Machine-learning estimates, not calculations

## ZnO (P63mc), Lu migration by the vacancy mechanism, wurtzite, on Zn's site, paired with a vacancy of Zn, charge -1
ML-HSE06 results
migration barrier: 1.39 eV

## GaP (F-43m), vacancy-assisted diffusion of substitutional Ta on Ga sites, zinc-blende, singly negative
surrogate r²SCAN results
migration barrier: 2.16 eV

## InP (F-43m), Mn_i migration, zinc-blende, triply positive
surrogate HSE06 results
migration barrier: 1.15 eV

## Ga2O3 (C2/m), Lu migration by the interstitial mechanism, β-phase, charge +3
surrogate HSE06 results
migration barrier: 1.3 eV

## TiO2 (I41/amd), Ba migration by the interstitial mechanism, anatase, charge +2
ML-estimated HSE06 results
migration barrier: 1.14 eV

## Mo (Im-3m), Sb migration by the vacancy mechanism, bcc, on Mo's site, paired with a vacancy of Mo
ML-r²SCAN results
migration barrier: 1.74 eV

## CdTe (F-43m), In_i migration, zinc-blende, triply positive
ML-estimated r²SCAN results
migration barrier: 0.95 eV

## Cu2O (Pn-3m), Ru_i migration, cuprite, net charge 0
ML-r²SCAN results
migration barrier: 0.73 eV

## ZnS (F-43m), Co_i migration, zinc-blende, singly negative
ML-estimated r²SCAN results
migration barrier: 0.77 eV

## TiN (Fm-3m), vacancy-assisted diffusion of substitutional Mn on N sites, rock-salt
surrogate r²SCAN results
migration barrier: 3.56 eV

## Ge (Fd-3m), vacancy-assisted diffusion of substitutional Mn on Ge sites, diamond-cubic, doubly positive
ML-predicted HSE06 results
migration barrier: 1.06 eV

## ZrO2 (P2_1/c), Sb_i migration, monoclinic, triply positive
ML-estimated r²SCAN results
migration barrier: 2.39 eV

## YOF (R-3m), As_i migration, rhombohedral, net charge +5
ML-HSE06 results
migration barrier: 2.35 eV

## SiC (F-43m), vacancy-assisted diffusion of substitutional Cl on Si sites, 3C, doubly positive
ML-HSE06 results
migration barrier: 5.93 eV

## ZrSiO4 (I4_1/amd), La_i migration, zircon-type, triply positive
ML-predicted r²SCAN results
migration barrier: 1.31 eV

## ZnSe (F-43m), P migration by the vacancy mechanism, zinc-blende, on Se's site, paired with a vacancy of Se, charge -1
ML-predicted r²SCAN results
migration barrier: 2.27 eV

## ZrN (Fm-3m), Re migration by the vacancy mechanism, rock-salt, on Zr's site, paired with a vacancy of Zr
ML-r²SCAN results
migration barrier: 3.9 eV

## AlAs (F-43m), C migration by the interstitial mechanism, zinc-blende, charge +2
ML-r²SCAN results
migration barrier: 0.92 eV

## TaC (Fm-3m), Au migration by the vacancy mechanism, rock-salt, on Ta's site, paired with a vacancy of Ta
ML-r²SCAN results
migration barrier: 4.81 eV

## TiSi2 (Fddd), vacancy-assisted diffusion of substitutional Mg on Ti sites, C54
ML-estimated r²SCAN results
migration barrier: 3.87 eV

## W (Im-3m), vacancy-assisted diffusion of substitutional Re on W sites, bcc
estimated r²SCAN results
migration barrier: 2 eV

## SnO2 (P4_2/mnm), W_i migration, rutile, singly positive
estimated r²SCAN results
migration barrier: 1.35 eV

## SnO (P4/nmm), H migration by the interstitial mechanism, tetragonal, charge -1
ML-HSE06 results
migration barrier: 0.62 eV

## BAs (F-43m), Cd_i migration, zinc-blende, doubly positive
ML-estimated r²SCAN results
migration barrier: 1.31 eV